Estimated by a model fitted to DFT

| Crystal | Symmetry | Case | Method | Remark | Result |
|---|---|---|---|---|---|
| baddeleyite-type HfO2 | - | C_Hf substitution paired with an extra, interstitial H atom | ML-estimated HSE06 | shallow levels aren't counted | +3/+2 thermodynamic level (from VBM) 0.23 eV |
| A-type La2O3 | - | interstitial K immediately neighbouring one F atom in an interstitial position | ML-predicted HSE06 | - | binding energy (positive if they attract) (F_i(-1) + K_i(+1) → F_i–K_i(0)) 0.46 eV |
| zinc-blende AlAs | - | F_As-V_Al pair | surrogate HSE06 | shallow levels aren't counted | transition level above valence band (-1/-2) 1.92 eV |
| 4H-SiC | P63mc | B at a site normally held by Si adjacent to Cl occupying one Si site | ML-HSE06 | - | energy released by the reaction B_Si(-1) + Cl_Si(+3) → B_Si–Cl_Si(+2) 1.61 eV |
| wurtzite AlN | - | O at an interstitial site next to one Si atom in place of a host Al atom | estimated HSE06 | shallow levels aren't counted | transition level above valence band (+1/-1) 2.64 eV |
| bixbyite In2O3 | - | Te on O's site next to interstitial N | estimated HSE06 | shallow levels aren't counted | thermodynamic +3/+1 level above the valence band 1.3 eV |
| Ir | - | Pd_Ir with a neighbouring V_Ir, fcc | ML-r2SCAN | - | kinetic barrier to long-range diffusion 2.48 eV |
| α-quartz SiO2 | P3221 | single Li atom replacing Si directly beside one S atom in place of a host O atom | ML-HSE06 | - | binding energy (positive if they attract) (Li_Si(-1) + S_O(0) → Li_Si–S_O(-1)) 4.26 eV |
| CoSi2 | Fm-3m | Fe_Co–V_Co complex, fluorite-type | ML-r2SCAN | - | migration barrier 2.71 eV |
| bixbyite Sc2O3 | - | 1NN complex of the C-on-O substitution with substitutional Y on the Sc site | ML-predicted HSE06 | shallow levels aren't counted | energy of the +6/+4 transition below the conduction band bottom 3.58 eV |
| diamond cubic Si | - | complex of a Be atom at an interstitial site and a Cu interstitial | estimated HSE06 | - | binding energy (positive if they attract) (Be_i(0) + Cu_i(0) → Be_i–Cu_i(0)) 0.65 eV |
| periclase (MgO) | - | Al substituting for Mg next to substitutional Hf on the Mg sublattice | ML-estimated HSE06 | shallow levels aren't counted | +1/0 level relative to the VBM 6.36 eV |